Estimates, from a fitted model

Table. ML-estimated fundamental gap [electron volts].
CsH3(SO3)2 | 6.60
SrCu2Sn0.3Ge0.7Se4 | 1.69
PtBi4Y2Br2O10 | 1.95
ScK3Br6 | 4.02
Tl2Na2SnS4 (space group Ibam) | 2.28
CuSbTe2 | 0.56
Rb2Nd2GeSe6 | 2.07
BaHN | 2.40
Pr4Al3CeO12 | 3.41
Nb1.9Ta0.1Tl4S11 | 1.75
La3AsO0.5S4.5Br2 | 2.81
RhAsS | 1.32
Ba0.9Ni0.1RuO3 | 0.28
Cd0.89Ga0.11S | 2.46
TlYS2 | 2.08
BiLiSe2 | 0.21